crystal; space group; system; theory; remark; result
silicon diselenide (SiSe2); Ibam, orthorhombic; N substitutional on Se (N_Se), at the allowed chemical potentials that minimize its formation energy; ML-r2SCAN+rVV10 with HSE06 band edges; further charges may be stable; formation energy with Fermi level in mid gap 2.34 eV
Ag2Al2TeS3; C2, monoclinic; N substitutional on Te (N_Te), at the allowed chemical potentials that minimize its formation energy; ML-r2SCAN with HSE06 band edges; further charges may be stable; formation energy with Fermi level in mid gap 2.36 eV
CdSnSbP; Cc; C on Sb's site, in the growth that favours it most; ML-r2SCAN+rVV10 with HSE06 band edges; further charges may be stable; formation energy with Fermi level in mid gap 3.07 eV
calcium metagermanate (CaGeO3); Pnma, orthorhombic; P substitutional on O (P_O), at the allowed chemical potentials that minimize its formation energy; ML-r2SCAN with HSE06 band edges; further charges may be stable; formation energy with Fermi level in mid gap 4.87 eV
GeSiO4; C2; S on O's site, in the growth that favours it most; ML-r2SCAN with HSE06 band edges; further charges may be stable; formation energy with Fermi level in mid gap 0.93 eV
Zn2BeO3; Imm2, orthorhombic; Li substitutional on Be (Li_Be), at the allowed chemical potentials that minimize its formation energy; ML-r2SCAN with HSE06 band edges; further charges may be stable; formation energy with Fermi level in mid gap 0.27 eV
GaAl3O6; P-1, triclinic; Si substitutional on Ga (Si_Ga); an ML model of the study of a defect (r2SCAN, against HSE06's band edges, with one trapped carrier's self-interaction removed); further charges may be stable; defect's formation energy in mid-gap, under the growth that favours it -0.21 eV
Li3LaN2; I-4m2, tetragonal; missing N atom (V_N), at the allowed chemical potentials that minimize its formation energy; ML-r2SCAN with HSE06 band edges; further charges may be stable; formation energy with Fermi level in mid gap 0.15 eV
CaIn2P2; P6_3/mmc, hexagonal; interstitial H atom (H_i), at the allowed chemical potentials that minimize its formation energy; ML-r2SCAN with HSE06 band edges; further charges may be stable; formation energy with Fermi level in mid gap 1.63 eV
zirconium tetrafluoride (ZrF4); P2_1/c, monoclinic; interstitial Ni atom (Ni_i), at the allowed chemical potentials that minimize its formation energy; ML-r2SCAN with HSE06 band edges; further charges may be stable; formation energy with Fermi level in mid gap -0.13 eV
Si2TeS3; P21; Te vacancy, in the growth that favours it most; ML-r2SCAN+rVV10 with HSE06 band edges; further charges may be stable; formation energy with Fermi level in mid gap 1.53 eV
AgMg2InTe4; I-42m, tetragonal; Au substitutional on Mg (Au_Mg), at the allowed chemical potentials that minimize its formation energy; ML-r2SCAN+rVV10 with HSE06 band edges; further charges may be stable; formation energy with Fermi level in mid gap 0.60 eV
praseodymium indate (PrInO3); Pnma, orthorhombic; interstitial H atom (H_i), at the allowed chemical potentials that minimize its formation energy; ML-r2SCAN with HSE06 band edges; further charges may be stable; formation energy with Fermi level in mid gap 0.61 eV
LiNbO2; R3m; S on O's site, in the growth that favours it most; ML-r2SCAN with HSE06 band edges; further charges may be stable; formation energy with Fermi level in mid gap 1.59 eV
Mg3I4Br2; P-3m1; Te on I's site; an ML model of the study of a defect (r2SCAN+rVV10, against HSE06's band edges, with one trapped carrier's self-interaction removed); further charges may be stable; defect's formation energy in mid-gap, under the growth that favours it 0.60 eV
Cd4OS3; Pmn2_1, orthorhombic; Cu substitutional on Cd (Cu_Cd); an ML model of the study of a defect (r2SCAN, against HSE06's band edges, with one trapped carrier's self-interaction removed); further charges may be stable; defect's formation energy in mid-gap, under the growth that favours it 1.09 eV
Cu2BeGeSeS3; P1, triclinic; missing Be atom (V_Be), at the allowed chemical potentials that minimize its formation energy; ML-r2SCAN with HSE06 band edges; further charges may be stable; formation energy with Fermi level in mid gap 0.70 eV
Cu2CdGeTe2Se2; C2, monoclinic; Sm substitutional on Cd (Sm_Cd), at the allowed chemical potentials that minimize its formation energy; ML-r2SCAN+rVV10 with HSE06 band edges; further charges may be stable; formation energy with Fermi level in mid gap 1.70 eV
lithium orthotantalate (Li3TaO4); C2/c, monoclinic; La substitutional on Ta (La_Ta), at the allowed chemical potentials that minimize its formation energy; ML-r2SCAN with HSE06 band edges; further charges may be stable; formation energy with Fermi level in mid gap 2.28 eV
Sr3P4; Fdd2, orthorhombic; N substitutional on P (N_P), at the allowed chemical potentials that minimize its formation energy; ML-r2SCAN+rVV10 with HSE06 band edges; further charges may be stable; formation energy with Fermi level in mid gap 1.71 eV
Ge2MgSnTe4; I-4, tetragonal; Mg-on-Ge antisite defect (Mg_Ge), at the allowed chemical potentials that minimize its formation energy; ML-r2SCAN+rVV10 with HSE06 band edges; further charges may be stable; formation energy with Fermi level in mid gap 0.00 eV
HfTiO4; P-1; interstitial H; an ML model of the study of a defect (r2SCAN, against HSE06's band edges); further charges may be stable; defect's formation energy in mid-gap, under the growth that favours it 0.21 eV
Tl2SiTeP3O13; Cc, monoclinic; interstitial Sb atom (Sb_i); an ML model of the study of a defect (r2SCAN, against HSE06's band edges); further charges may be stable; defect's formation energy in mid-gap, under the growth that favours it 2.41 eV
Cd2SeS; R3m, rhombohedral; Se interstitial (Se_i), at the allowed chemical potentials that minimize its formation energy; ML-r2SCAN with HSE06 band edges; further charges may be stable; formation energy with Fermi level in mid gap 1.57 eV